Estimates, from a fitted model

The ML-estimated thermal conductivity exhibited by AgSe4Au is 1.3 W/(m K). The ML-estimated thermal conductivity exhibited by NaGd(WO4)2 is 2.2 W/(m K).